formula & symmetry & method & result \\
\hline
NbAlIn$_{2}$PO$_{9}$ & P$\bar{1}$ & ML-DFT-r2SCAN & hole polaron binding 325 meV \\
Ni$_{6}$Ge$_{6}$Rh$_{2}$F & C2/m & ML-DFT-r2SCAN & reflectance (450 nm) 46.7 % \\
BeRuO$_{3}$ & Pc & ML-DFT-r2SCAN & volume 9.07 Å³/atom \\
AcLa$_{3}$Mn$_{8}$C$_{4}$N$_{4}$ & Cmcm & ML-DFT-r2SCAN & Curie Weiss temperature -1560 K \\
ScV$_{2}$Ga$_{20}$ & Fd$\bar{3}$m & ML-DFT-r2SCAN & daylight through a 10 nm film 11.3 % \\
Ba$_{2}$NpN$_{3}$ & Cmme & ML-DFT-r2SCAN & hole density of states mass 2.09 m_e \\
KTb$_{2}$Ag$_{3}$Te$_{5}$ & Cmcm & ML-r2SCAN+rVV10 shifted to the HSE06 gap & birefringence at 589 nm 0.28 \\
MgInGaSnS5 & I-4 & ML-r2SCAN+rVV10 & widest phonon gap 22 cm-1 \\
C$_{5}$H$_{7}$BrO$_{2}$ & P2$_{1}$2$_{1}$2$_{1}$ & ML-r2SCAN+rVV10 and r2SCAN & electron polaron binding 180 meV \\
In$_{2}$B & Immm & ML-DFT-r2SCAN & mean sound speed 1.98 km/s \\
RbSiIO6 & P312 & ML-r2SCAN shifted to the HSE06 gap & refractive index at long wavelengths 1.69 \\
AgZn2 & C2/m & ML-DFT-r2SCAN & least unscreened plasma energy over polarisations 8.06 eV \\